Machine-learning estimates, not calculations

Crystal & Space group & Case & Functional & Remark & Result \\
\hline
wurtzite GaN & - & Ga vacancy beside Y in place of one Ga atom & ML-predicted HSE06 & shallow levels aren't counted & 0/-1 level, VBM-referenced 1.46 eV \\
monoclinic HfO2 & P21/c & P on Hf's site next to a vacancy of Hf & estimated HSE06 & - & complex binding energy for total charge -5 0.36 eV \\